ML estimates for possibly hypothetical materials (not calculations).

compound & symmetry & functional & result \\
\hline
Mg$_{2}$Zn$_{3}$TeS$_{4}$ & I-4m2 & ML-HSE06 & high-frequency relative permittivity 4.98 \\
Sb4S5 & P21/m & ML-r²SCAN & high-frequency dielectric constant ε$_{∞}$ (r2SCAN) 10.1 \\
Zn$_{5}$AlSb$_{2}$As$_{3}$ & Cc & ML-r²SCAN & high-frequency dielectric constant ε$_{∞}$ (r2SCAN) 17.2 \\
Cd$_{4}$Se$_{3}$S & Pmn2$_{1}$ & ML-HSE06 & high-frequency relative permittivity 5.74 \\
Cd5Sb4O15 & P-1 & ML-r2SCANh & high-frequency relative permittivity 4.20 \\
Mo$_{4}$H$_{9}$C$_{4}$N$_{15}$ & P3m1 & ML-r²SCAN & high-frequency dielectric constant ε$_{∞}$ (r2SCAN) 5.62 \\
monoclinic K5RbF6 & C2/m & ML-HSE06 & high-frequency relative permittivity 1.91 \\
Ba4Mg4Ge6O19 & P-3m1 & ML-r2SCANh & high-frequency relative permittivity 3.18 \\
BaCuAs$_{2}$O$_{7}$ & P2$_{1}$/c & ML-HSE06 & high-frequency relative permittivity 3.05 \\
BaAg$_{2}$GeSeS$_{3}$ & P1 & ML-HSE06 & high-frequency relative permittivity 5.82 \\
TbAsO$_{4}$ & I4$_{1}$/amd & ML-HSE06 & high-frequency relative permittivity 3.21 \\
Na$_{2}$Cu$_{3}$O$_{4}$ & C2/m & ML-HSE06 & high-frequency relative permittivity 4.23 \\